# Output of a DFT surrogate for possibly hypothetical materials (not simulated directly)

* amorphous Ge0.25Sb0.26Te0.49: ML-DFT-r2SCAN (remark: a learned potential made the glass) static dielectric constant 41
* amorphous In0.71Mg0.11P0.1Sn0.08O1.59: ML-DFT-r2SCAN (remark: a learned potential made the glass) static dielectric constant 14
* amorphous Ta0.47Ge0.27Al0.26O2.1: ML-DFT-r2SCAN (remark: a learned potential made the glass) static dielectric constant 11
* amorphous silicon lanthanum oxynitride (La/(Si+La) = 0.3, N/(N+O) = 0.33): ML-DFT-r2SCAN (remark: a learned potential made the glass) static dielectric constant 12
* amorphous Si0.64Zr0.25Ge0.11O2: ML-DFT-r2SCAN (remark: a learned potential made the glass) static dielectric constant 6.4
* amorphous Ni37Si34Al29 oxide: ML-DFT-r2SCAN (remark: a learned potential made the glass) static dielectric constant 7.4
* amorphous Al50Hf45Ge5 oxide: ML-DFT-r2SCAN (remark: a learned potential made the glass) static dielectric constant 13
* amorphous Zn0.79Al0.16Ga0.05O1.1: ML-DFT-r2SCAN (remark: a learned potential made the glass) static dielectric constant 11
* melt-quenched amorphous Al–W–La–Si–O (15.8 at.% Al, 10.1 at.% W, 5.7 at.% La, 2 at.% Si and 66.4 at.% O): ML-DFT-r2SCAN (remark: a learned potential made the glass) static dielectric constant 11
* amorphous Zr0.96Ti0.04O2: ML-DFT-r2SCAN (remark: a learned potential made the glass) static dielectric constant 24
* amorphous Te0.67Pb0.33O1.67: ML-DFT-r2SCAN (remark: a learned potential made the glass) static dielectric constant 22
* amorphous Al63La37 oxynitride with 38% N: ML-DFT-r2SCAN (remark: a learned potential made the glass) static dielectric constant 17
* amorphous Si0.08As0.92: ML-DFT-r2SCAN (remark: a learned potential made the glass) static dielectric constant 14
* amorphous Si-H (28 at.% H, balance Si, 1.802 g/cm3): ML-DFT-r2SCAN (remark: a learned potential made the glass) static dielectric constant 10
* amorphous W0.77Zr0.23O2.77: ML-DFT-r2SCAN (remark: a learned potential made the glass) static dielectric constant 12
* amorphous Hf0.54Si0.26Bi0.2O1.9: ML-DFT-r2SCAN (remark: a learned potential made the glass) static dielectric constant 15